Approximate values from a learned model for real and hypothetical materials

crystal, symmetry, method, absorption coefficient at 589 nm from direct transitions [per μm]
monoclinic rhodium zirconium sulfide Rh2ZrS5, "C2/m, no. 12", ML-r2SCAN+rVV10 shifted to the HSE06 gap, 21.0
monoclinic Sn11H16O2, "P21, no. 4", ML-r2SCAN+rVV10 shifted to the HSE06 gap, 0.3